Surrogate-model predictions

θ-Al2O3 (C2/m), F at an interstitial site and substitutional Y on the Al site side by side
functional: surrogate HSE06
binding energy for E_F pinned at the valence band's top: 0.47 eV

rock-salt MgO, Ni_i interstitial beside a zinc atom occupying a magnesium site
functional: ML-HSE06
binding energy (positive if they attract) (Zn_Mg(0) + Ni_i(+2) → Zn_Mg–Ni_i(+2)): 0.42 eV

gallium mononitride, nitrogen vacancy defect paired with an interstitial vanadium atom
functional: surrogate HSE06
pair binding energy for v_N• + vanadium_i• → (v_N-vanadium_i)•• (positive = bound): 1.19 eV

CdTe (F-43m), interstitially diffusing Ti carrying total charge +1, zinc-blende
functional: estimated r2SCAN
migration barrier: 1.02 eV